Approximate values: calculated results with some random noise added.

Here the valence offset (film less substrate) for P63/mmc LaSeF(10-10) on Fd-3m Si(110) is given by approximate r2SCAN+rVV10 with HSE06 band edges as about -1.00 eV.
We report the approximate r2SCAN+rVV10 with HSE06 band edges valence offset (film less substrate) for Ia-3 Ho2O3(110) on Ia-3 Dy2O3(110) (remark: 4f levels left out) as 0.3 eV.
In the approximate r2SCAN+rVV10 with HSE06 band edges description of Cu2HgSiTe4(001) [I-42m] on BaMg2P2(10-11) [P-3m1], the valence offset (film less substrate) is about 0.41 eV.
If approximate r2SCAN+rVV10 with HSE06 band edges is used for F-43m InP(100) on Fmmm Rb2P3(111), the resulting valence offset (film less substrate) is about -0.49 eV.
Here the valence offset (film less substrate) for germanium selenide (100) [Pnma] on zirconium dichloride (0001) [R3m] is given by approximate r2SCAN+rVV10 with HSE06 band edges as -0.64 eV.
Here the valence offset (film less substrate) for indium phosphate (001) [Cmcm] on potassium hexafluorosilicate (110) [Fm-3m] is given by approximate r2SCAN+rVV10 with HSE06 band edges as about 2.82 eV.
